Approximate values: calculated results with some random noise added.

Checked the approximate hybrid DFT (HSE06) metastable double acceptor level (-1/-2) below Ec for a boron–nitrogen defect pair (BGa–NAs) in gallium monoarsenide (remark: B_Ga–N_As(-2) has rearranged away from the named sites) and got 1.13 eV.
Turning to the Pt host with Mn solute at T = 700 K, the approximate DFT (r2SCAN) free energy of solute segregation to grain boundaries amounts to 0.04 eV.
For the metastable transition level (-3/-4) below Ec for Ba on Hf's site next to Ca on Hf's site in monoclinic HfO2 (P21/c), the approximate hybrid DFT (HSE06) value is 3.3 eV.
Our approximate DFT (r2SCAN) estimate of the migration barrier ΔEm in all three dimensions (upper limit) for gold interstitial migration in zirconium(IV) silicate (I4_1/amd, zircon-type, charge state +1) is about 2.75 eV.
Turning to the AlGaN2(10-10)/ScIr interface (remark: this method failed its lab check), the approximate r2SCAN with HSE06 band edges Ec − EF at the interface amounts to 1.62 eV.
Going by approximate dielectric-dependent hybrid with spin–orbit coupling, the VBM of β-Al0.5Ga1.5O3 relative to β-AlIn0.25Ga0.75O3 for β-Al0.5Ga1.5O3/β-AlIn0.25Ga0.75O3 on β-Al0.5Ga1.5O3(−201) (remark: this method failed a lab check: barrier for holes) should be about 0.0 eV.
Entry for the interface between W3Nb and amorphous Al2O3 (remark: a learned potential made the glass): approximate DFT (r2SCAN) W_sep (unrelaxed) = 2.7 J m⁻².
Question: For a sulfur–vacancy defect pair (SAs–VGa) in CuAu-I ordered In0.5Ga0.5As (P-4m2, an ordered alloy) (remark: S_As–v_Ga(0) may not be converged; v_Ga can rearrange into a lower defect), what is the complex binding energy (p-type limit, EF = Ev, energy cost of separating the pair) in approximate hybrid DFT (HSE06)? Answer: 1.19 eV.
According to approximate HSE06 with spin–orbit coupling, the change in n-type Schottky barrier height for an amorphous Ti0.50Si0.50 contact on Si (wide sample 5) with As in place of the Si atom at site 11 in the film (adjacent to 4 Ti and 3 Si) equals -0.13 eV.
The transition level (+6/+4) below Ec for a sulfur–sulfur defect pair (SO–SO) in monoclinic hafnium(IV) oxide (P2_1/c) (remark: S_O–S_O(+6) may not be converged; the host may rearrange around S_O–S_O(+6); a level of S_O–S_O may be missing), according to approximate hybrid DFT (HSE06), is about 4.55 eV.
According to approximate hybrid DFT (HSE06), the acceptor ionization energy (0/-1) for an aluminum–beryllium defect pair (AlC–BeC) in diamond (carbon) equals about 0.47 eV.
For the double acceptor level (-1/-2) above Ev of a calcium–tantalum defect pair (CaHf–TaHf) in monoclinic hafnium(IV) oxide (P2_1/c), approximate DFT (r2SCAN) yields about 4.43 eV.
The approximate dielectric-dependent hybrid with spin–orbit coupling data give the CBM of CaHfO3 relative to KTaO3 for the KTaO3/CaHfO3 heterojunction, strained to KTaO3 (001) (remark: this method failed a lab check: barrier for electrons) as about 2.4 eV.
Approximate hybrid DFT (HSE06) complex binding energy ((Mg_Hf-Si_Hf)[-2] formed from Mg_Hf[-2] + Si_Hf[0], energy cost of separating the pair) for a magnesium–silicon defect pair (MgHf–SiHf) in hafnium(IV) oxide (Pca2_1): 0.7 eV.
Note that the approximate DFT (r2SCAN) ΔE relative to the closest pair (lowest found, q = 0, d = 4.75 Å) for a fluorine–yttrium defect pair (FO–YHf) in polar orthorhombic hafnium(IV) oxide (Pca2_1) is 0.24 eV.
Within approximate DFT (r2SCAN), the migration barrier ΔEm in all three dimensions (upper limit) for zinc interstitial migration in zirconium(IV) oxide (P4_2/nmc, tetragonal, charge state 0) (remark: The r2SCAN search in the smaller supercell gave a path whose top lies 0.3 eV above this path's highest saddle in that same cell; With this defect the whole of the smaller supercell can distort from the tetragonal structure, and fall in r2SCAN by 1.5 eV; The lowest form's or the saddle's largest moves, in the smaller cell and then in HSE06, add up to over 0.8 Å, so HSE06's value is less sure) comes to 2.1 eV.
Applied to 1L-PtSSe/1L-ZrS2 (remark: this method failed a lab check: barrier for holes), approximate r2SCAN+rVV10 with HSE06 band edges gives the VBM of ZrS2 relative to PtSSe as about -1.22 eV.
Estimated VBM of In0.25Ga0.75As0.5P0.5 relative to GaAs for the In0.25Ga0.75As0.5P0.5/GaAs heterojunction, strained to GaAs (001) (approximate HSE06 with spin–orbit coupling): -0.32 eV.
